Surrogate-model predictions

Calculations on Ga on O's site next to I on O's site in anatase TiO2 [I41/amd] with estimated hybrid DFT (HSE06) yield a complex binding energy (Fermi level at the host's own trapped hole's level, > 0 is attractive) of -1.49 eV. Calculations on the Ti_Hf-Br_O complex in m-HfO2 with ML-predicted hybrid DFT (HSE06) yield a complex binding energy (Br_O^-1 + Ti_Hf^-1 ⇌ (Br_O–Ti_Hf)^-2, > 0 is attractive) of 0.89 eV.